A fitted model's guesses for possibly hypothetical materials (not calculations)

[ML-r2SCAN+U] SrCaHf2Ni2Pb2O12 (Pmm2): valence-band separation E_v1 − E_v2 within the VBM spin channel = 0.04 eV